MgScGaS4 [Imma]
functional: ML-r2SCAN and PBEsol+U
static relative permittivity: 14.0

amorphous Mo73Ni11Ti8Co8
functional: ML-r2SCAN
remark: a learned potential made the glass
density: 9.42 g cm⁻³

V₅Si₃–SiGe(100) interface
functional: ML-r2SCAN with HSE06 band edges
remark: this method failed a lab check
Φ_Bn: 0.68 eV

glassy As₄₃Ga₁₃Se₄₄
functional: an ML model of a learned potential
density: 4.50 g cm⁻³

Fe2B2O5 [P1], at 300 K
functional: ML-r2SCAN
lattice thermal conductivity without isotope scattering: 5.3 W/(m K)

BaGa₂Te₄ [Cccm, no. 66], (331) face
functional: ML-r2SCAN
IP: 5.44 eV

CaMnF₄ [P4/nbm, no. 125]
functional: ML-r2SCAN+U
m_h: 12.7 m₀

CoSc₂S₄ [Fd3̄m, no. 227], neutral v_{Sc} defect, Sc-rich chemical potentials
functional: ML-r2SCAN+rVV10
E_form: 8.37 eV

Ba₂ScNbO₆ [Fm3̄m, no. 225], v_{O} defect
functional: ML-HSE06
remark: further charges may be stable
(0/+) defect level above the top of the valence band: 4.01 eV

Ni(111)/Pd₂Si(0001) (Fe2P structure)
functional: ML-r2SCAN+rVV10
remark: this method failed a lab check
work of separation: 3.36 J m⁻²

Pb(111)/B-terminated NbB₂(0001) (aluminium diboride structure)
functional: ML-r2SCAN+rVV10
remark: this method failed a lab check
work of separation: 1.58 J m⁻²

B₃Mo₄ [I4/mmm, no. 139], (110) face
functional: ML-r2SCAN
E_vac − E_F: 4.61 eV

CsHg₂O₂ [Cccm, no. 66]
functional: ML-r2SCAN
CBM effective mass: 1.36 m₀

Rb₃Sc₃UTe₈ [R3̄m, no. 166]
functional: ML-r2SCAN+rVV10
estimated band gap: 0.52 eV

glassy Si₀.₇₂Y₀.₂₂Al₀.₀₆OxNy (N/(N+O) = 0.12)
functional: an ML model of a learned potential
density: 3.03 g cm⁻³

C₆H₅N₃O₂ [P2₁2₁2₁, no. 19]
functional: ML-r2SCAN+rVV10
G: 6.2 GPa

ScPt₃–AlGaN₂(101̄0) interface
functional: ML-r2SCAN
interface energy per unit area: 1.29 J m⁻²

Ca₁₀HgP₄O₂₁ [I4̄2d, no. 122]
functional: ML-r2SCAN
CBM effective mass: 0.84 m₀

CuFeF₆ [P1̄, no. 2], 300 K
functional: ML-r2SCAN
lattice thermal conductivity without isotope scattering: 7.3 W/(m K)

TiFe [Pnma, no. 62], Fe_Ti–Ti_Fe double antisite, charge: 0
functional: ML-r2SCAN
close anti-site pair energy: 1.41 eV

1L TiS₃/Al(110)
functional: ML-r2SCAN+rVV10
unrelaxed work of adhesion: 2.09 J m⁻²

Ta(110)/Ta-terminated TaN(0001) (tungsten carbide structure)
functional: ML-r2SCAN+rVV10
remark: this method failed a lab check
work of separation: 5.82 J m⁻²

NiAl(110)/TiO₂(101) (rutile structure)
functional: ML-r2SCAN+rVV10 with HSE06 band edges
Φ_Bn: 0.39 eV

Nb(110)/Sr-terminated SrZrO₃(101) (orthorhombic perovskite structure)
functional: ML-r2SCAN+rVV10 with HSE06 band edges
Φ_Bn: 0.84 eV

Li₂ZnGeO₄ [Pc, no. 7]
functional: ML-r2SCAN
electronic dielectric constant: 3.08

SrYAuTeSe₂ [Cmcm, no. 63]
functional: ML-r2SCAN
CBM effective mass: 0.76 m₀

K2AsO4 [Pnma]
functional: ML-r2SCAN+U
remark: without LO-TO splitting
highest optical phonon frequency at Γ: 934 cm-1

LaGa₆Hg₃SbTe₁₃ [P4̄2m, no. 111]
functional: ML-r2SCAN+rVV10
estimated band gap: 0.22 eV

MnFe₃Sn₂ [P3̄m1, no. 164], (0001) face
functional: ML-r2SCAN
E_vac − E_F: 4.26 eV

P6/mmm NdGa2(10-12) on R3c LiNbO3(11-20)
functional: ML-r2SCAN+rVV10 with HSE06 band edges
remark: this method failed a lab check; 4f levels left out
Φ_Bn: 0.48 eV

Bi₂Cu(TeO₃)₄ [P2₁, no. 4]
functional: ML-r2SCAN
remark: without LO-TO splitting
highest optical phonon frequency at Γ: 774 cm-1

Na5NpS5 [C2/m]
functional: ML-r2SCAN+rVV10
mean κ_lat at 300 K with no phonon–isotope scattering (r2SCAN phonon BTE): 2.34 W/(m K)